The following values are all machine-learning estimates of the named functional's results, rather than calculations or measurements. Some random noise has been added.

The predicted E_bind for neutral pair from neutral constituents (energy cost of separating the pair) for interstitial Pt neighboring interstitial vanadium in c-BN, using surrogate HSE06, is about 3.22 eV.
If you need the E_bind (energy cost of separating the pair) for neutral pair from neutral constituents for a defect pair of a substitutional nickel impurity at the tungsten site and a substitutional silicon impurity at the tungsten site in 2H-tungsten(IV) sulfide (#194), surrogate HSE06 gives 1.3 eV.
Using surrogate HSE06, we find that the pair binding energy (neutral defects, energy cost of separating the pair) for the Co_i-Bi_As associate in zinc-blende gallium monoarsenide is 0.28 eV.
Within surrogate HSE06, the association energy (energy released on pairing) for neutral defects for antimony replacing oxygen neighboring an interstitial sodium atom in θ-Al2O3 comes to about 2.67 eV.
What does surrogate HSE06 give for the binding energy of the complex (neutral pair from neutral constituents, isolated defects minus complex) of interstitial Cu next to interstitial Ni in 2H-MoS2 (P63/mmc)? about 0.6 eV.
For Sc_Cd-Sb_Te in cubic cadmium telluride, surrogate HSE06 gives the Eb (energy cost of separating the pair) for neutral pair from neutral constituents as 1.4 eV.
Applied to the gold–chlorine complex (Au_i–Cl_i) in quartz-type GeO2, surrogate HSE06 gives the binding energy of the complex for neutral defects (energy released on pairing) as about 2.02 eV.
The surrogate HSE06 value of the pairing energy (neutral defects, > 0 is attractive) for a Zn–Se defect pair (Zn_i–Se_As) in AlAs is 0.2 eV.
[surrogate HSE06] The complex binding energy (positive if bound) for neutral defects for the (Ti$_\text{Mo}$–S$_\text{i}$) defect complex in molybdenite (molybdenum disulfide) (P6$_{3}$/mmc) is about 0.4 eV.
Result for platinum replacing scandium neighboring carbon replacing scandium in cubic Sc2O3, surrogate HSE06 level, binding energy of the complex (> 0 is attractive) for neutral defects: about 0.8 eV.
As for La on Ga's site next to N on P's site in zinc-blende GaP (F-43m), the binding energy for neutral defects (energy cost of separating the pair) with surrogate HSE06 comes out at 1.41 eV.
Our surrogate HSE06 estimate of the E_bind (energy released on pairing) for neutral pair from neutral constituents for Mg on Be's site next to interstitial N in wurtzite BeO (P63mc) is about 1.44 eV.
In the case of the O_i–Zn_Si pair in sinoite (disilicon dinitride oxide), the binding energy of the complex (positive = bound) for neutral defects from surrogate HSE06 is 2.01 eV.
In this work, the binding energy Eb (positive = bound) for neutral pair from neutral constituents for the Se-Zn pair (Se_O–Zn_Si) in alpha-quartz SiO₂ (P3₂21, No. 154) at the surrogate HSE06 level is 3.0 eV.
The surrogate HSE06 value of the pairing energy (neutral pair from neutral constituents, > 0 is attractive) for vanadium incorporated on the Ti sublattice complexed with W incorporated on the Ti sublattice in tetragonal SrTiO₃ (I4/mcm) is 2.51 eV.
When a defect pair of Al incorporated on the Hf sublattice and Au incorporated on the Hf sublattice in monoclinic HfO2 is treated with surrogate HSE06, the complex binding energy (positive means attraction) for neutral defects is 0.6 eV.
